{"compound": "MgZnTe2", "space_group": "P-4m2", "system": "Mg migration by the vacancy mechanism, charge: 2, path: the easiest", "method": "ML-HSE06 on a learned potential's paths", "migration barrier [eV]": 0.8}